Machine-learning estimates, not calculations

- trigonal BaMg2Sb2(10-11) deposited on trigonal SrMg2Bi2(10-11): ML-r²SCAN+rVV10 interfacial work of separation 0.99 J/m2
- tetragonal CrO2(110) deposited on cubic RuAl(110): ML-r²SCAN+rVV10 interfacial work of separation 2.54 J/m2
- R32 Ni3Se2(10-11) on P6/mmm ThNi2(10-11): ML-r²SCAN+rVV10 interfacial work of separation 2.04 J/m2
- Ir(111) on LaGaO3(100) (orthorhombic perovskite structure): ML-r²SCAN+rVV10 (remark: this method failed a lab check: a work of adhesion's change between two substrates) interfacial work of separation 1.49 J/m2
- P-31m Ta2N(10-10) on Pnma Sr2Ge(100): ML-r²SCAN+rVV10 (remark: this method failed a lab check: work of separation) interfacial work of separation 1.74 J/m2
- cubic MgAg(110) deposited on hexagonal Ti(0001): ML-r²SCAN+rVV10 interfacial work of separation 2.83 J/m2
- R-3m Pt3Te4(0001) on F-43m InAs(110): ML-r²SCAN+rVV10 (remark: this method failed a lab check: work of separation) interfacial work of separation 0.36 J/m2
- Fd-3m NdPt2(111) on Fm-3m YH2(111): ML-r²SCAN+rVV10 interfacial work of separation 2.03 J/m2
- Cmcm TaB(010) on P-3m1 SrMg2Sb2(0001): ML-r²SCAN+rVV10 (remark: this method failed a lab check: work of separation) interfacial work of separation 2.21 J/m2
- orthorhombic Ag3Sn(021) deposited on orthorhombic RuSb2(010): ML-r²SCAN+rVV10 (remark: this method failed a lab check: work of separation) interfacial work of separation 1.33 J/m2
- orthorhombic ZrTe5(010) deposited on monoclinic Y2Si2O7(110): ML-r²SCAN+rVV10 (remark: this method failed a lab check: work of separation) interfacial work of separation 0.26 J/m2
- TaN(10-11) (P-6m2) deposited on α-Ga(001): ML-r²SCAN+rVV10 interfacial work of separation 3.14 J/m2
- Fm-3m Co2FeAl(110) on R-3c LaCuO3(11-20): ML-r²SCAN+rVV10 interfacial work of separation 3.2 J/m2
- Fd-3m LiGa(100) on I4/mmm Pt2Si(100): ML-r²SCAN+rVV10 interfacial work of separation 2.56 J/m2
- P63/mmc Er(0001) on I-4 Ni3P(100): ML-r²SCAN+rVV10 interfacial work of separation 3.92 J/m2
- β-Ta2N(0001) deposited on cubic ScB12(111): ML-r²SCAN+rVV10 interfacial work of separation 8.92 J/m2